Estimates for ideal, clean interfaces

| Formula | Method | Remark | Work per unit area to separate the interface into two free surfaces [J/m2] |
|---|---|---|---|
| W5Si3 (101) (I4/mcm)/Ga2O3 (01-12) (R-3c) interface | ML-r²SCAN+rVV10 | this method failed a lab check: work of separation | 2.4 |
| Ta4AlC3 (0001) (P63/mmc)/MgB7 (001) (Imma) interface | ML-r²SCAN+rVV10 | this method failed a lab check: work of separation | 3.92 |